Learned estimates of DFT results for materials that may not exist (not first-principles results).

[ML-r2SCAN+rVV10 with HSE06 band edges] Ba2SnO4(001)/AlP(100) heterojunction, fit 2: valence offset (film less substrate) = -2.37 eV
[ML-r2SCAN+rVV10 with HSE06 band edges] Cu2ZnGeSe4(101)/CdZnTe2(100) [zincblende (110)] heterojunction: valence offset (film less substrate) = 0.07 eV